Machine-learning estimates for materials that may not exist

[ML-r²SCAN+rVV10] Si3Se2S4 (space group Fdd2), neutral S vacancy, S-rich: energy of formation = 2.11 eV
[ML-DD-RSH-CAM] Li2CN2 (space group I4/mmm), Ca on Li's site (remark: further charges may be stable): acceptor level (0/-1) above E_v = 5.97 eV
[ML-r²SCAN and r²SCAN+rVV10] P2Se6Zn9 (space group No. 44): ε_s = 12.1
[ML-r²SCAN+rVV10] AlGaGeS (space group No. 156) (remark: without LO-TO splitting): highest phonon wavenumber at q = 0 (without LO–TO splitting) = 401 1/cm
[ML-HSE06 with spin–orbit coupling] Si/Si1−xGex (x = 0.125) heterostructure grown on GaAs(110) (remark: this method failed a lab check): conduction-band offset (Si0.875Ge0.125 minus Si) = 0.07 eV
[ML-r²SCAN+rVV10 with HSE06 band edges] Co2FeSi (111) [Fm-3m] deposited on Sc2Te3 (001) [Fddd] (remark: this method failed a lab check): electron injection barrier = 0.15 eV
[ML-r²SCAN+D3] glassy Ga22Si7Te28S43 (at.%) (remark: a learned potential made the glass): formation energy = -0.41 eV atom⁻¹
[ML-DFT (r2SCAN)] CSc6Se5 (space group No. 12): modulus of rigidity (G) = 58 GPa
[ML-r²SCAN+rVV10] glassy Si0.64Al0.36O0.609N0.807 (remark: a learned potential made the glass): E = 188 GPa
[ML-hybrid DFT (HSE06)] Ir2Ni3O29Os4Sr8 (space group No. 166): estimated electronic band gap = 0.30 eV
[ML-r²SCAN+rVV10] Bi2Cs5S11Se4Ta2 (space group No. 53): conduction-band effective mass = 4.1 m_0
[ML-r²SCAN+rVV10] AuBi2Cs3K2 (space group No. 166): conduction-band effective mass = 0.204 m_0
[ML-HSE06 with spin–orbit coupling] GaAs1−xSbx (x = 0.75)/In0.125Ga0.875P0.1875Sb0.8125 heterostructure grown on In0.375Al0.625As(001) (remark: this method failed a lab check): conduction-band offset (In0.125Ga0.875P0.1875Sb0.8125 minus GaAs0.25Sb0.75) = 0.05 eV
[ML-r²SCAN with HSE06 band edges] TaRu–InP (001) interface (remark: this method failed a lab check): electron injection barrier = 0.34 eV
[ML-DFT (r2SCAN)] fcc Pt, single ruthenium impurity atom: impurity solution energy relative to its pure element = -0.08 eV
[ML-HSE06 on a learned potential's paths] AgLiSiTe4Zn (space group No. 2), diffusion of interstitial silver, ion charge: 1, path: the easiest: migration barrier = 0.18 eV